Estimates, from a fitted model

Columns: ML-estimated E_g [eV]; ML-estimated Debye temperature Θ_D [K]; ML-estimated volume per atom [Å³]
BaSr2P2O8 | 7.18 420 13.43
Hg0.9Cd0.1O (F-43m) | 2.02 150 16.18
Fe0.51Ga0.49Se2 | 1.10 230 22.5
Rb2PtN2 | 1.18 180 23.3
Cs9Bi13Te24 | 0.48 150 39.8
LiBr0.19I0.81 | 5.90 200 26.2
Co0.96Fe0.04O | 2.84 500 9.71
Na2Nd0.04Eu0.96GeO4 | 2.58 360 14.49
K2TiAg2S4 | 2.29 220 24.6
Ga4Cu2O7 | 2.56 500 10.90
AgDyS2 | 2.45 220 22.5
Te21H14Cl16S20 | 2.07 170 23.4
SmZn3SbSe6 | 1.68 220 24.5
NiO0.97S0.03 (P63mc) | 3.51 580 9.27
TaTiFeO6 | 2.14 540 11.15
BaMgBiF0.99N0.01 | 0.88 230 26.7
LiCrN2 | 0.66 630 9.54
Sn0.04Ge0.96As | 0.85 250 22.9
Na3P0.96Ge0.04Se4 | 2.56 190 24.7
KEuGe0.3Si0.7S4 | 1.75 220 24.9
Mn0.09Mg0.91ZnO2 | 3.91 520 11.40
GdIn0.06Cr0.94O3 | 3.23 510 11.26
CsSn0.94Ge0.06Br3 | 1.79 140 38.5
Sb13O17I2.7Cl0.3 | 2.60 210 19.59
Ba0.95Sn0.05O | 3.81 280 21.1
AgGa5O8 | 3.62 440 11.34
Al0.85Ga0.15As0.78Sb0.22 (F-43m) | 1.75 350 24.0
CsAgHfS3 | 2.01 190 25.2
Al0.94Cr0.08In1.96Ga1.02P4 | 2.03 360 22.7
S2O0.82Ca0.18 | 2.69 230 22.6
Ba2ZnTeO6 | 3.66 380 13.65
YbScO3 | 4.30 500 12.00